Surrogate-model predictions for real and hypothetical materials (not first-principles results).

Cu<sub>2</sub>Y [Imma, #74] | ML-r2SCAN | least unscreened plasma energy over polarisations 3.81 eV
Ga<sub>2</sub>IrNi [P4/mmm, #123] | ML-r2SCAN | daylight through a 10 nm film 32.0 %
Ca3Cr8InGa8Au8 [Pmc21] | ML-r2SCAN | daylight through a 10 nm film 22.8 %
CdF<sub>8</sub>Li<sub>2</sub>Pb [I-4, #82] | ML-r2SCAN | hole density of states mass 22.7 m_e